| Crystal | Space group | Theory | States at Fermi level [per eV per atom] |
|---|---|---|---|
| Ba-Nb-Os-Ni compound BaNbOsNi2 | I-4m2 | ML-DFT (r2SCAN) | 0.72 |
| Ti-Re compound Ti4Re3 | I4/mmm | ML-DFT (r2SCAN) | 0.81 |
| HfTi2N3 (hafnium titanium nitride) | Cmcm | ML-DFT (r2SCAN) | 0.391 |
| ZrTa3C4 (zirconium tantalum carbide) | R-3m | ML-DFT (r2SCAN) | 0.278 |